ML estimates for known or invented materials

Compound & Symmetry & Method & Effective mass of conduction electrons within the a–b plane [m_e] \\
\hline
Ba2CrO5 & I4mm & ML-r2SCAN & 6.5 \\
RaGeTeO6 & P-6c2, hexagonal & ML-r2SCAN & 0.42 \\
CaYBBr6 & P-31c & ML-r2SCAN+rVV10 & 3.3 \\
Ca5Li(P2Se6)2 & P42/m, tetragonal & ML-r2SCAN+rVV10 & 2.04 \\
Cs2BaNb2O7 & R-3m, rhombohedral & ML-r2SCAN & 0.48 \\
SrCrInBr6 & P-31c, trigonal & ML-r2SCAN+rVV10 & 6.9 \\
Cd11Se3S8 & P63mc, hexagonal & ML-r2SCAN+rVV10 & 0.158 \\
Fr3YNb2O8 & P-3m1, trigonal & ML-r2SCAN & 0.58 \\